## calcium cerium zirconium phosphide (Ca₃Ce₂ZrP₆) (C2/m), (001) facet
an ML model of the study of adsorption in HSE06+D4 (starting from r²SCAN's structures) results
adsorption energy of S by HSE06+D4: -1.30 eV